Formula  Symmetry  System  Method  Result
CaBi₆CdI₁₂  R-3  -  ML-r²SCAN+rVV10  electron DOS effective mass 1.05 m0
Mn4V5GaMo5Rh6  I4/mmm  (310) surface  ML-DFT (r2SCAN)  mean tensile surface stress (τ11 + τ22)/2 2.04 N/m
Sc₂TaZn₃SiW₄  P6₃/mmc  -  ML-DFT (r2SCAN)  lowest bulk plasmon energy 18.8 eV
AgC₂O₃N₂H₃  P2₁/m  -  ML-DFT (r2SCAN)  wavenumber of the most intense infrared band 2543 cm^-1